Estimates from a network trained on simulations for possibly hypothetical materials:

We ran ML-HSE06 on Ni on Zn's site in ZnTiN2 (I-42d) (remark: further charges may be stable) and found that its E(0/+1) - E_VBM is 0.72 eV. We ran ML-r2SCAN+rVV10 on orthorhombic InGa2AsSe3 (Pmm2) and found that its predicted electronic band gap is 0.72 eV.